# Approximate values from a learned model

At the ML-r2SCAN+U level, PrGeO3 (P21/c) shows a Debye temperature (Θ<sub>D</sub>) of 368 K.
At the ML-r2SCAN shifted to the HSE06 gap level, rhombohedral CsK<sub>2</sub>Mg<sub>3</sub>H<sub>9</sub> (R-3m, rhombohedral) shows a 589 nm absorption coefficient due to k-conserving transitions of 0.0 per μm.
At the ML-DFT-r2SCAN level, monoclinic ZrRhP (P2<sub>1</sub>/m, monoclinic) shows a shear sound velocity of 3.53 km/s.
According to ML-r2SCAN+rVV10, orthorhombic BeCdTe<sub>2</sub> (Pbcn, orthorhombic) has a mean atomic volume of 28.0 Å³/atom.
At the ML-r2SCAN+U level, SrMo(SbO4)2 (P-3) shows an energy difference from the first conduction band to the next with the same spin of 1.29 eV.
According to ML-r2SCAN+rVV10 shifted to the HSE06 gap, Fr2SnI3Br (Immm) has an index of refraction along c at a wavelength of 589 nm of 2.23.
At the ML-DFT-r2SCAN level, SrCdO2 (Pnma) shows a hole–LO-phonon Fröhlich coupling α<sub>h</sub> of 3.8.
According to ML-r2SCAN+rVV10, cubic Tl<sub>3</sub>NdO (Pm-3m, cubic) has a shear sound velocity of 1.42 km/s.
According to ML-DFT-r2SCAN, orthorhombic ReMnSi (Pnma, orthorhombic) has a bulk resistivity times mean free path along the axis where the product is largest of 36.3 ×10⁻¹⁶ Ω m².
At the ML-DFT-r2SCAN level, tetragonal Sc<sub>3</sub>Ni<sub>2</sub>Ga<sub>3</sub> (P4/mmm, tetragonal) (remark: probably metallic, and in good metals electrons carry most of the heat) shows a minimum lattice thermal conductivity κ<sub>min</sub> of 0.95 W m-1 K-1.
According to ML-r2SCAN+U, rhombohedral ZrZnNi<sub>7</sub>O<sub>10</sub> (R32, rhombohedral) has a net magnetization of 0.005 T.
At the ML-DFT-r2SCAN level, cubic Cr<sub>4</sub>Ge<sub>3</sub> (I-43m, cubic) shows an ε<sub>2</sub> at 0.5 eV excluding the intraband (Drude) term of 43.6.